None of the values below was calculated or measured; each is a machine-learned estimate of what the named method would yield. Some random noise has been added.

The interfacial segregation energy (energy at the preferred interface site, taking the semiconductor interior as zero) obtained with surrogate DFT (r2SCAN) for the Hf₅Si₃ (Mn5Si3 type)/Ge(001) interface with a substitutional zinc atom (remark: an idealized interface) is -1.3 eV.
For sulfur occupying one Ge site at the boundary between Ge(001) and a film of Mo₂N (remark: an idealized interface), the bulk-to-interface segregation energy at the surrogate DFT (r2SCAN) level of theory is about -2.20 eV.
With surrogate DFT (r2SCAN), the interfacial segregation energy for interstitial cobalt at the Si(111) face beneath a layer of NiGe (remark: an idealized interface) is -1.7 eV.
The short answer is that the surrogate DFT (r2SCAN) best-site segregation energy for nitrogen on a host lattice site where a-Al₀.₆Nd₀.₄O₁.₅ meets Si(001) (remark: an idealized interface; a learned potential made the glass) is -1.88 eV.
Estimated interfacial dopant segregation energy for a substitutional sulfur atom at an interface site in the a-Al₂O₃/Si(001) stack (remark: an idealized interface; a learned potential made the glass) (surrogate DFT (r2SCAN)): -2.3 eV.
What does surrogate DFT (r2SCAN) give for the interface segregation energy (referenced to the dopant inside the semiconductor, negative if the best interface site attracts it) of a single molybdenum interstitial at the buried interface of Sc (hcp)-covered Si(001) (remark: an idealized interface)? about -2.28 eV.
When boron on a host lattice site located at the Si(001)/AuCu₃ (relaxed from COD 9013496) boundary (remark: an idealized interface) is treated with surrogate DFT (r2SCAN), the dopant segregation energy (best interface site relative to the semiconductor interior, negative if the interface is preferred) is about -0.48 eV.
Question: For a single scandium interstitial at the interface of Ge(110) with an overlayer of RhSi (remark: an idealized interface), what is the segregation energy (dopant energy at the best interface site minus that inside the semiconductor) in surrogate DFT (r2SCAN)? Answer: -3.0 eV.
The bulk-to-interface transfer energy (dopant energy at the best interface site minus that in the semiconductor) that surrogate DFT (r2SCAN) assigns to an extra carbon atom between lattice sites sitting between the CaSi film and the SiGe(001) surface (remark: an idealized interface) is -1.9 eV.
Our surrogate DFT (r2SCAN) estimate of the dopant segregation energy (best interface site relative to the semiconductor interior, negative if the interface is preferred) for selenium substituting for Si at the interface of SiGe(001) with an overlayer of VGe₂ (CrSi2 type) (remark: an idealized interface) is -2.2 eV.
We consider a single aluminum atom replacing Si at the junction of Ni₃Sb and Si(111) (remark: an idealized interface), for which the surrogate DFT (r2SCAN) bulk-to-interface segregation energy is -1.4 eV.
Entry for one arsenic atom in place of a host Ge atom at the interface of Ge(110) with an overlayer of Li (bcc) (remark: an idealized interface): surrogate DFT (r2SCAN) interfacial segregation energy = about -1.36 eV.
